Surrogate-model predictions for real and hypothetical materials (not calculations):

When Ba4CoAg in P4/mmm is calculated with ML-r2SCAN meta-GGA, the imaginary dielectric function ε2(633 nm) is 11.6.

We ran ML-r2SCAN+rVV10 on Ra4BaO5 in I4/m, #87 and found that its E_coh is 5.01 eV atom⁻¹.

When SrCePt2Ga2 in P-3m1, #164 is calculated with ML-r2SCAN meta-GGA, the longitudinal sound velocity is 3.41 km/s.

We ran ML-r2SCAN+U on Tl2PrMnO6 in P21/c, #14 (remark: 4f moments left out) and found that its saturation magnetisation μ_0M_s is 0.099 T.

We ran ML-r2SCAN meta-GGA on MgMo2Zr3 in P4/mmm and found that its daylight transmittance of a 10 nm film is 21.7 %.

We ran ML-r2SCAN meta-GGA on Zr8Nb7CrC8 in Pm, #6 and found that its magnetic moment is 0.001 μB per atom.

When Hf3NbRh2 in P4mm, #99 is calculated with ML-r2SCAN meta-GGA, the ε2^inter(5 eV) is 12.2.

We ran ML-r2SCAN meta-GGA on Sm2FeSi2 in C2/m, #12 and found that its second-order elastic constant C11 is 155 GPa.

When SiPS in Cmm2, #35 is calculated with ML-r2SCAN + SOC, the VB spin splitting is 0.03 meV.

We ran ML-r2SCAN with HSE06 band edges on a Sb interstitial (Sb_{i}) in YSbO4 in P21/c, #14 (at the chemical potential limit most favorable to the defect) (remark: further charges may be stable) and found that its charge-state 0 formation energy (EF at the VB maximum) is 5.65 eV.

When HfTa5C5 in C2/m, #12 is calculated with ML-r2SCAN meta-GGA, the bandwidth of hyperbolic dispersion is 0.000 eV.

When Pca21 ZrO2(100) on F-43m CdTe(110) is calculated with ML-r2SCAN+rVV10 with HSE06 band edges, the conduction band discontinuity ΔEc (positive if higher in ZrO2) is 1.27 eV.